According to ML-DFT (r2SCAN), stannite copper zinc tin selenide has an orientation-averaged linear expansion coefficient α(300 K) of 10 ppm/K.

At the ML-DD-RSH-CAM level, interstitial O in Ca3La6Te4O24 (space group Imma) (remark: further charges may be stable) shows a (1+/0) donor level above the valence band of 2.1 eV.

According to ML-r2SCAN+rVV10, amorphous Sr-Ti-Hf-O (cation ratio Sr:Ti:Hf = 73:16:11) (remark: a learned potential made the glass) has an energy of formation ΔE_f of -3.3 eV per atom.

According to ML-r2SCAN on a learned potential's paths, barium vacancy hopping in Ba3CdTi4O12 (space group I4mm, No. 107) (ion charge: 2, path: the easiest) has a migration barrier of 4.4 eV.

At the ML-r2SCAN+rVV10 level, Fm-3m Al(100) on Imm2 Cu2GeTe3(010) (remark: this method failed a lab check) shows a separation work of 0.9 J m⁻².

At the ML-r2SCAN+rVV10 level, YZn2Sb2 (space group P-3m1, No. 164) shows an enthalpy of formation of -0.5 eV per atom.

According to ML-DFT (r2SCAN), NaBa2AlO4 (space group P4/mmm, No. 123) has an estimated electronic band gap of 2.9 eV.

At the ML-r2SCAN+rVV10 level, dirubidium selenide (Rb2Se) (space group Fm-3m, No. 225) shows a B_0 of 16 GPa.

At the ML-r2SCAN+rVV10 level, amorphous Zn-In-Y-O (cation ratio Zn:In:Y = 55:25:20) (remark: a learned potential made the glass) shows an energy of formation ΔE_f of -2.1 eV per atom.

According to ML-HSE06 with spin–orbit coupling, the In0.3125Ga0.6875As0.25Sb0.75/In0.3125Al0.6875As0.25Sb0.75 heterojunction on GaSb(001) (remark: this method failed a lab check) has a conduction-band offset (In0.3125Al0.6875As0.25Sb0.75 minus In0.3125Ga0.6875As0.25Sb0.75) of 0.7 eV.

At the ML-r2SCAN+rVV10 with HSE06 band edges level, phosphorene monolayer on an Ir (111) electrode (remark: this method failed a lab check) shows a Schottky barrier to the conduction band of 0.4 eV.

At the ML-r2SCAN+rVV10 level, amorphous Al41Zr3.1O32.4N23.5 (remark: a learned potential made the glass) shows an energy of formation ΔE_f of -2.4 eV per atom.

According to ML-r2SCAN+rVV10, LaYAs2 (space group R-3m) has an estimated electronic band gap of 0.0 eV.

At the ML-hybrid DFT (HSE06) level, scandium orthotantalate (ScTaO4) (space group P2/c, No. 13) shows an estimated electronic band gap of 5.9 eV.

At the ML-DFT (r2SCAN) level, a MnSi/O-terminated diamond (100) Schottky contact shows an interface energy E_int of -0.9 J m⁻².

According to ML-r2SCAN+rVV10, amorphous Zr49Hf23Si20Ti8 oxide (remark: a learned potential made the glass) has an elastic modulus of 120 GPa.

At the ML-r2SCAN+rVV10 level, Zn (0001)/FeB-type TiB (101) (remark: this method failed a lab check) shows an ideal work of separation (W_sep) of 2.6 J m⁻².

At the ML model of a dielectric-dependent hybrid with spin–orbit coupling level, LaInO3/BaZrO3 on SrHfO3(001) (remark: this method failed a lab check) shows a conduction-band offset (BaZrO3 minus LaInO3) of -0.1 eV.

At the ML-r2SCAN+rVV10 level, bilayer AlI3 (remark: this method failed a lab check) shows an interfacial work of separation of 0.17 J m⁻².

According to ML-r2SCAN+rVV10 with HSE06 band edges, the Zn (0001)/InSe (0001) (P-6m2) interface (remark: this method failed a lab check) has a Schottky barrier to the conduction band of -0.3 eV.

According to ML-DFT (r2SCAN), Fe7Al (space group C2/m) has an electron-phonon resistivity at 300 K of 19 micro-ohm cm.

According to ML-r2SCAN+rVV10, Fr2YbBr4 (space group I4/mmm) has an effective mass of electrons of 0.4 m_e.

According to ML-DFT (r2SCAN), the amorphous SiO2/HfO2 interface modified by an oxide layer of 50 at.% La and 50 at.% Sn on a cation basis (remark: a learned potential made the glass; this method failed a lab check; the HfO2 is largely crystalline) has a threshold voltage shift ΔV_th of -0.37 V.

According to ML-r2SCAN+rVV10, Bi2Te3 monolayer on an Ag (100) electrode has a work of adhesion W_adh for rigid separation of 0.8 J m⁻².